Neural-network predictions for known or invented materials (not first-principles results):

With ML-r²SCAN, we obtain for Ti6Fe3P (#123) an energy of formation of -0.3 eV per atom.
With ML-r²SCAN+rVV10, we obtain for Ba3W2O9(01-12) [R-3c] covered by V2AlC(0001) [P63/mmc] (remark: this method failed a lab check) a work of separation of 1.8 J/m².